Estimated by a model fitted to DFT

With surrogate HSE06, we obtain for a complex of Ca substituting for La and N substituting for O in hexagonal La2O3 (remark: shallow levels aren't counted) a location of ε(+4/+3) above the valence band edge of 1.34 eV. With ML-predicted HSE06, we obtain for Bi on Si's site next to interstitial Mn in diamond cubic Si [Fd-3m] (remark: shallow levels aren't counted) a location of ε(+1/0) above the valence band edge of 0.83 eV. With ML-HSE06, we obtain for C substituting for Si paired with Nb in place of one Hf atom in HfSiO4 [I41/amd] (remark: shallow levels aren't counted) a thermodynamic +2/+1 level above the valence band of 0.43 eV. With ML-predicted HSE06, we obtain for a nearest-neighbor pair of a vacancy on the O site and substitutional Te on the O sublattice in α-quartz SiO2 (remark: shallow levels aren't counted) a transition level above valence band (0/-1) of 7.16 eV. Calculations on Sn on Si's site next to interstitial C in 4H-SiC with surrogate HSE06 (remark: shallow levels aren't counted) yield a ε(0/-1) above the valence band maximum of 2.43 eV. Calculations on a complex of Lu substituting for Hf and Al on the Hf sublattice at nearest-neighbour separation in monoclinic HfO2 with surrogate HSE06 (remark: shallow levels aren't counted) yield a location of ε(0/-2) above the valence band edge of 1.43 eV. With estimated HSE06, we obtain for a nearest-neighbor pair of a C_i interstitial and substitutional Ta on the Al sublattice in α-Al2O3 (remark: shallow levels aren't counted) a transition level above valence band (-1/-2) of 6.89 eV. With estimated HSE06, we obtain for the Nb_In-H_i complex in bixbyite In2O3 (remark: shallow levels aren't counted) a +3/+1 ionization level above the VBM of 2.57 eV. With ML-HSE06, we obtain for the first-neighbour pair formed by interstitial Mn and a single O vacancy in monoclinic Ga2O3 (remark: shallow levels aren't counted) a E(+1/0) − E_VBM of 3.62 eV. With ML-HSE06, we obtain for a nearest-neighbor pair of interstitial chlorine and nitrogen at a carbon site in diamond (remark: shallow levels aren't counted) a position of the +2/+1 level above the VBM of 0.64 eV. Calculations on a nearest-neighbor pair of a beryllium atom at an interstitial site and substitutional germanium on the titanium sublattice in rutile TiO2 with ML-estimated HSE06 (remark: shallow levels aren't counted) yield a thermodynamic +2/+1 level above the valence band of 3.1 eV. Calculations on a complex of hafnium at a gallium site and substitutional lithium on the gallium sublattice in wurtzite GaN [P63mc] with surrogate HSE06 (remark: shallow levels aren't counted) yield a transition level for 0/-1 relative to the VBM of 0.73 eV. With ML-HSE06, we obtain for the Si_Al-Sn_Al complex in wurtzite AlN [P63mc] (remark: shallow levels aren't counted) a location of ε(+2/0) above the valence band edge of 3.87 eV. With ML-predicted HSE06, we obtain for Ga on Si's site next to interstitial F in sinoite (Si2N2O) (remark: shallow levels aren't counted) a location of ε(0/-1) above the valence band edge of 1.6 eV. With estimated HSE06, we obtain for the nearest-neighbour configuration of C occupying one O site and the Sr-on-Ti substitution in tetragonal SrTiO3 (remark: shallow levels aren't counted) a ε(-3/-4) above the valence band maximum of 3.18 eV. Calculations on the B_Si-V_Si pair in β-Si3N4 [P63/m] with ML-estimated HSE06 (remark: shallow levels aren't counted) yield a transition level for -1/-2 relative to the VBM of 1.78 eV. Calculations on Cu on the Hf site paired with a Re_Zr substitution in HfZrO4 [Pc] (an ordered alloy) with ML-HSE06 (remark: shallow levels aren't counted) yield an energy of the -3/-4 transition above the valence band top of 4.92 eV. With surrogate HSE06, we obtain for an extra, interstitial carbon atom beside fluorine substituting for nitrogen in BN [F-43m] (remark: shallow levels aren't counted) a 0/-1 ionization level above the VBM of 4.83 eV. Calculations on phosphorus at an oxygen site paired with a copper atom at an interstitial site in B4 ZnO with surrogate HSE06 (remark: shallow levels aren't counted) yield a +3/+2 level relative to the VBM of 0.36 eV. With ML-estimated HSE06, we obtain for a Ta atom occupying a Ge site paired with a N interstitial in quartz-type GeO2 (remark: shallow levels aren't counted) a 0/-1 level relative to the VBM of 4.21 eV. With ML-HSE06, we obtain for Ge at a site normally held by Ca and Ge occupying one Ca site on neighbouring sites in fluorite CaF2 (remark: shallow levels aren't counted) a +4/+2 level relative to the VBM of 3.88 eV. Calculations on substitutional P on the Mg site immediately neighbouring the Ga_Mg substitutional defect in rock-salt MgO with estimated HSE06 (remark: shallow levels aren't counted) yield a transition level above valence band (-1/-2) of 5.63 eV. With surrogate HSE06, we obtain for one Se atom in place of a host Ge atom and Pd on the Si sublattice side by side in SiGe, ordered as zinc blende (the real alloy is random) (remark: shallow levels aren't counted) a transition level for +1/0 relative to the VBM of 0.31 eV. Calculations on Be on Zn's site next to interstitial F in InGaZnO4 [P2/m] (an ordered alloy) with ML-HSE06 (remark: shallow levels aren't counted) yield a +2/+1 level, VBM-referenced of 0.1 eV.